Learned estimates of DFT results for materials that may not exist:

Compound, Space group, Case, Method, Remark, Result
Si0.76Al0.24O0.94N0.627 glass, -, -, ML-r²SCAN, a learned potential made the glass, ε(0) 6.7
C3H5NS2, "P-1, No. 2", -, ML-r2SCAN+rVV10, -, electron band mass 2.8 m_e
a-Dy0.6Hf0.4O1.7/4H-SiC insulator-semiconductor interface, -, -, ML-r2SCAN with hybrid band edges, a learned potential made the glass; this method failed a lab check; 4f levels left out, conduction band discontinuity (insulator minus the semiconductor) 0.3 eV
Cu2MgHfO4, "Pbca, No. 61", -, ML-r²SCAN, -, electron band mass 0.9 m_e
Cd (10-10)/1L MoS2, -, -, ML-r2SCAN+rVV10 with HSE06 band edges, this method failed a lab check, Schottky barrier height for electrons 0.4 eV
Mg2ZnSe2S, "Cc, No. 9", "Zn vacancy defect, under the most favorable growth conditions for the defect", ML-r2SCAN with HSE06 band edges, further charges may be stable, defect formation energy with EF halfway between the VBM and CBM 1.7 eV
magnesium metal (Mg), "I4_1/amd, No. 141", single manganese impurity atom, ML-r²SCAN, -, solution energy relative to the elemental solute 0.4 eV
CaThSe3O11, "Cm, No. 8", -, ML-r²SCAN, -, high-frequency dielectric constant 3.0
Hf15C35N11H39 glass (density 2.481 g/cm³), -, -, ML-r2SCAN+rVV10, a learned potential made the glass, formation energy per atom (E_form) -0.2 eV per atom
Hg2Cd2Te3Se, "Pmm2, No. 25", (100) facet, ML-r2SCAN+rVV10, -, surface energy 0.3 J/m²
Li2SnS3, "Cmc2_1, No. 36", (100) facet, ML-r2SCAN+rVV10, -, ionization potential (IP) 6.4 eV
RbCa(N3)3·H2O, "P-1, No. 2", -, ML-r²SCAN, -, hole effective mass mh* 9 m_e